A fitted model's guesses (not simulated directly):

Rb8BaCu4HgO8 in Pmna
functional: ML-HSE06 hybrid DFT
estimated E_gap: 2.76 eV